Approximate values: calculated results with some random noise added.

The approximate r²SCAN number for the activation energy of the diffusion coefficient of the W–vacancy pair moving on the Al sublattice in fcc Al is 3.3 eV.
Based on approximate r²SCAN, the activation energy of the diffusion coefficient for the Nb–vacancy pair moving on the Pt sublattice in fcc Pt (remark: The lowest form has the vacancy as far from the guest as the definition allows, so they may repel, and be kept together only by the definition) is estimated at about 3.75 eV.
Approximate r²SCAN activation energy of the diffusion coefficient for the Ni–vacancy pair moving on the Pt sublattice in fcc Pt: 1.36 eV.
Here the activation energy of the diffusion coefficient for Zr migration by the vacancy mechanism in Ta (Im-3m, bcc, on Ta's site, paired with a vacancy of Ta) is given by approximate r²SCAN as about 3.0 eV.
Turning to Mn migration by the vacancy mechanism in Mo (Im-3m, bcc, on Mo's site, paired with a vacancy of Mo), the approximate r²SCAN activation energy of the diffusion coefficient amounts to 5.0 eV.
The approximate r²SCAN prediction for the activation energy of the diffusion coefficient of the In–vacancy pair moving on the Cu sublattice in fcc Cu is 1.20 eV.
The activation energy of the diffusion coefficient for the Sn–vacancy pair moving on the Al sublattice in fcc Al, according to approximate r²SCAN, is 1.1 eV.
We consider the Pt–vacancy pair moving on the Ti sublattice in hcp Ti, for which the approximate r²SCAN activation energy of the diffusion coefficient is 3.40 eV.
Based on approximate r²SCAN, the activation energy of the diffusion coefficient for Pt migration by the vacancy mechanism in Cu (Fm-3m, fcc, on Cu's site, paired with a vacancy of Cu) is estimated at about 2.0 eV.
The activation energy of the diffusion coefficient for the Ga–vacancy pair moving on the Co sublattice in hcp Co, according to approximate r²SCAN, is 2.65 eV.
As for the Cr–vacancy pair moving on the Ni sublattice in fcc Ni, the activation energy of the diffusion coefficient with approximate r²SCAN comes out at 3.5 eV.
